Neural-network predictions for possibly hypothetical materials (not calculations)

- glassy Si0.8Hf0.2O1.634N0.244: ML-r2SCAN+rVV10 (remark: a learned potential made the glass) Young's modulus 89 GPa
- melt-quenched amorphous Fe57Co13Ta5B25: ML-r²SCAN (remark: a learned potential made the glass; the modulus is about 15% above a fully relaxed glass's) Young's modulus 191 GPa
- glassy 90.1SiO2·9.9Ga2O3: ML-r2SCAN+rVV10 (remark: a learned potential made the glass) Young's modulus 64 GPa
- amorphous Fe59Ge41 oxide: ML-r2SCAN+rVV10 (remark: a learned potential made the glass) Young's modulus 76 GPa
- melt-quenched amorphous Co74B10P16: ML-r²SCAN (remark: a learned potential made the glass; the modulus is about 15% above a fully relaxed glass's) Young's modulus 169 GPa
- glassy Ge6As30Te64: ML-r2SCAN+rVV10 (remark: a learned potential made the glass) Young's modulus 19 GPa
- glassy Ta20Ge58S22: ML-r2SCAN+rVV10 (remark: a learned potential made the glass) Young's modulus 79 GPa
- amorphous Si60Y16Ge12Ti12 oxide: ML-r2SCAN+rVV10 (remark: a learned potential made the glass) Young's modulus 70 GPa
- glassy Ge43Sb20Te37: ML-r2SCAN+rVV10 (remark: a learned potential made the glass) Young's modulus 33 GPa
- glassy Ga32Sb56Te12: ML-r2SCAN+rVV10 (remark: a learned potential made the glass) Young's modulus 42 GPa
- amorphous Cu71Y29 oxynitride with 30% N: ML-r2SCAN+rVV10 (remark: a learned potential made the glass) Young's modulus 86 GPa
- amorphous C66H25Ta9 at 1.890 g/cm³: ML-r2SCAN+rVV10 (remark: a learned potential made the glass) Young's modulus 140 GPa